Learned estimates of DFT results (not first-principles results).

crystal & symmetry & case & functional & percent of heat-carrying phonon scattering due to four-phonon processes \\
\hline
Ho3InS6 & P4/nmm, tetragonal & at 300 K & ML-DFT (r2SCAN) & 6.5 \\
MgPb3S3Se2Zn & Pnnm, orthorhombic & at 300 K & ML-r2SCAN+rVV10 & 15.1 \\
Al2Ga2Ni2O10Sn & R-3, rhombohedral & at 300 K & ML-r2SCAN+U & 2.29 \\
Ca3P4 & Fdd2, orthorhombic & at 300 K & ML-r2SCAN+rVV10 & 4.69 \\